Estimated by a model fitted to DFT

According to ML-HSE06, the Sc_Hf-Na_i complex in polar orthorhombic HfO2 (space group Pca21) (remark: shallow levels aren't counted) has a ε(0/-2) − E_V of 5.8 eV.

At the surrogate HSE06 level, W in place of one Al atom beside a B_Al substitution in rhombohedral LaAlO3 (space group R-3c) (remark: shallow levels aren't counted) shows a transition level above valence band (-1/-2) of 5.29 eV.

At the estimated HSE06 level, the first-neighbour pair formed by a single Ni interstitial and a single B atom replacing Si in 4H-SiC (space group P63mc) (remark: shallow levels aren't counted) shows a transition level above valence band (0/-1) of 1.89 eV.

At the ML-predicted HSE06 level, the Ti_Ga substitutional defect adjacent to B on the In sublattice in InGaZnO4 (space group P2/m) (an ordered alloy) (remark: shallow levels aren't counted) shows a +2/+1 thermodynamic level (from VBM) of 0.06 eV.

According to ML-predicted HSE06, a nearest-neighbor pair of the Al vacancy and substitutional Te on the O sublattice in θ-Al2O3 (remark: shallow levels aren't counted) has a -2/-3 charge-state transition energy above the VBM of 3.96 eV.

According to surrogate HSE06, the Cl_O substitutional defect next to In occupying one Sn site in rutile SnO2 (remark: shallow levels aren't counted) has a +1/0 level, VBM-referenced of 0.56 eV.

According to ML-HSE06, a nearest-neighbor pair of interstitial Co and a N atom occupying a C site in C (space group Fd-3m) (remark: shallow levels aren't counted) has a 0/-1 level, VBM-referenced of 5.11 eV.

At the surrogate HSE06 level, the In_Zr-Lu_Hf pair in HfZrO4 (space group Pc) (an ordered alloy) (remark: shallow levels aren't counted) shows a transition level above valence band (0/-2) of 1.09 eV.

According to ML-HSE06, F in place of one O atom paired with a P_O substitution in beta-Ga2O3 (space group C2/m) (remark: shallow levels aren't counted) has a transition level for +6/+4 relative to the VBM of 1.13 eV.

At the estimated HSE06 level, a complex of Be at a Si site and a Ca_Ge substitution in SiGe, ordered as zinc blende (the real alloy is random) (remark: shallow levels aren't counted) shows a +1/0 thermodynamic level (from VBM) of 0.02 eV.

At the surrogate HSE06 level, the Cl_N-Te_N complex in wurtzite AlN (remark: shallow levels aren't counted) shows a transition level above valence band (+3/+1) of 4.19 eV.

According to estimated HSE06, an In_B substitution beside Ga substituting for B in bulk hexagonal BN (remark: shallow levels aren't counted) has an energy of the -1/-2 transition above the valence band top of 4.93 eV.